Surrogate-model predictions

* hexagonal GaN, complex of a Mg dopant on a Ga site and a Si dopant on a N site: estimated HSE (remark: shallow levels aren't counted) trap level Et − Ev (-1/0) 1.59 eV
* zinc-blende GaAs [F-43m], Sr on Ga's site next to a vacancy of As: estimated HSE (remark: shallow levels aren't counted) trap level Et − Ev (-2/0) 1.1 eV
* zircon (ZrSiO₄), complex of a Na dopant on a Si site and a W dopant on a Zr site: ML-estimated HSE (remark: shallow levels aren't counted) trap level Et − Ev (+1/+2) 0.82 eV
* MgO [Fm-3m], complex of a B dopant on a Mg site and interstitial Be: ML-predicted HSE (remark: shallow levels aren't counted) trap level Et − Ev (-2/-1) 6.48 eV
* cubic InP [F-43m], complex of antisite P on the In sublattice and a W dopant on an In site: ML-predicted HSE (remark: shallow levels aren't counted) trap level Et − Ev (+2/+3) 0.48 eV
* monoclinic HfO2 [P21/c], N on O's site next to a vacancy of O: ML-predicted HSE (remark: shallow levels aren't counted) trap level Et − Ev (0/+1) 4.04 eV
* α-quartz SiO₂, complex of a C dopant on an O site and a Zn dopant on a Si site: ML-estimated HSE (remark: shallow levels aren't counted) trap level Et − Ev (0/+1) 3.46 eV
* HfZrO₄ [Pc], complex of a Cu dopant on a Hf site and a La dopant on a Hf site, an ordered alloy: ML-estimated HSE (remark: shallow levels aren't counted) trap level Et − Ev (-4/-3) 3.1 eV